ML-DFT-r2SCAN predicts that pseudo-hollandite RbCr5Se8 has a shear modulus of 30.9 GPa.